Estimates for ideal, clean interfaces

We ran ML-estimated r2SCAN+rVV10 on YbSi2(10-11) with a Sb2Te(0001) overlayer and found that its work of separation is 0.68 J/m².
When CuZn(110) on Ta2C(0001) (anti-CdI2 structure) is calculated with ML-estimated r2SCAN+rVV10 (remark: this method has passed no lab check, and failed one on pairs that react), the work of separation is 4.08 J/m².
When P63/mmc NbSe2(0001) on I4/mcm Hf2Ge(211) is calculated with ML-estimated r2SCAN+rVV10, the work of separation is 1.74 J/m².
We ran ML-estimated r2SCAN+rVV10 on Pm-3m RuAl(111) on I41/amd Sn(110) and found that its work of separation is 3.74 J/m².